Estimated by a model fitted to DFT

crystal  functional  remark  work of separation [J/m²]
SrMg(110) (Pm-3m) deposited on Na(110) (Im-3m)  ML-estimated r2SCAN+rVV10  -  0.7
Pb(001)–B-terminated aluminium diboride-type TaB<sub>2</sub>(0001) interface  ML-estimated r2SCAN+rVV10  this method has passed no lab check, and failed one on pairs that react  1.3
Be(0001)–Ga-terminated 211 MAX-type Ti<sub>2</sub>GaC(0001) interface  ML-estimated r2SCAN+rVV10  this method has passed no lab check, and failed one on pairs that react  2.5
ScPd<sub>3</sub>(100) (Pm-3m) deposited on Ga<sub>2</sub>AsP(100) (P-4m2) [zincblende (110)]  ML-estimated r2SCAN+rVV10  this method failed a lab check: work of separation  2.2
Co<sub>2</sub>MnSn(100) (Fm-3m) deposited on MoP(10-11) (P-6m2)  ML-estimated r2SCAN+rVV10  -  4.4
C2/m TaSb2(10-1) on Cmcm CaPtO3(010)  ML-estimated r2SCAN+rVV10  this method failed a lab check: work of separation  1
NiB(010) (Cmcm) deposited on In<sub>2</sub>O<sub>3</sub>(110) (Ia-3)  ML-estimated r2SCAN+rVV10  this method failed a lab check: work of separation  1.4
Ta(100) (Im-3m) deposited on TlCl(100) (Pm-3m)  ML-estimated r2SCAN+rVV10  this method failed a lab check: work of separation  1.2